A fitted model's guesses for possibly hypothetical materials:

Calculations on a-In23Ge16Te55Se6 (at.%) with ML-r2SCAN+rVV10 (remark: a learned potential made the glass) yield an elastic modulus of 25.5 GPa.
With an ML model of a dielectric-dependent hybrid + SOC, we obtain for the La0.5Y0.5GaO3/SrHfO3 heterojunction, pseudomorphic on BaTiO3(001) (remark: this method failed a lab check) an electron barrier from La0.5Y0.5GaO3 into SrHfO3 of 0.34 eV.
With ML-r2SCAN meta-GGA, we obtain for a neutral O vacancy in CsPaO3 [Cmm2] (O-rich) a defect formation energy of 6.08 eV.
Calculations on CuCdAlTe3 [I-42d] with ML-HSE06 hybrid DFT yield an estimated electronic band gap of 1.87 eV.
Calculations on amorphous Y0.8Zr0.2O1.6 on SiGe with ML-r2SCAN with hybrid band edges (remark: a learned potential made the glass; this method failed a lab check) yield a conduction band offset (barrier for electrons) of 1.97 eV.
With ML-r2SCAN+rVV10 with HSE06 band edges, we obtain for a film of AuZn(100) [Pm-3m] on MgSiAs2(110) [I-42d], coincidence cell 2 (remark: this method failed a lab check) an n-type SBH of 0.87 eV.
With ML-r2SCAN+rVV10, we obtain for Sr3BiS4 [I4/mmm] an estimated electronic band gap of 0.00 eV.
Calculations on the K(110)/Ta2Si(101) (CuAl2 type) interface with ML-r2SCAN+rVV10 (remark: this method failed a lab check) yield an interfacial work of separation of 1.10 J/m2.
Calculations on 1L ZrSe2 on a Td-WTe2 electrode with ML-r2SCAN+rVV10 with HSE06 band edges (remark: this method failed a lab check) yield an n-type SBH of 0.22 eV.
With ML-r2SCAN with HSE06 band edges, we obtain for Br incorporated on the S sublattice (BrS) in AlCuS4Zn2 [I-42m] (remark: further charges may be stable) a charge-state transition level (0/1-) referenced to the VBM of 2.83 eV.
Calculations on NbO6TaV2 [P-1] with ML-r2SCAN+U (remark: without LO-TO splitting) yield a highest optical phonon frequency at Γ of 699 cm⁻¹.
Calculations on Al2Ga3N30Ta15 [C2] with ML-r2SCAN meta-GGA yield an estimated electronic band gap of 1.27 eV.
With ML-r2SCAN+rVV10 with HSE06 band edges, we obtain for a film of MoP(10-11) [P-6m2] on GaN(100) [F-43m] (remark: this method failed a lab check) an n-type SBH of 0.91 eV.
Calculations on Ir2Si on ZnS(001) with ML-r2SCAN with HSE06 band edges (remark: this method failed a lab check) yield an n-type SBH of 1.44 eV.
Calculations on amorphous Te35Sb15Si16Se34 with ML-r2SCAN+D3 (remark: a learned potential made the glass) yield a formation energy per atom (ΔEf) of -0.15 eV/atom.
With ML-r2SCAN+rVV10 with HSE06 band edges, we obtain for the Au(001)/SrMoO4(112) (scheelite type) interface an n-type SBH of 1.73 eV.